Machine-learning estimates, not calculations

[ML-predicted r2SCAN+rVV10] cubic LaNi2(111) on a bcc W(110) substrate: work of separation W_sep = 3.2 J m⁻²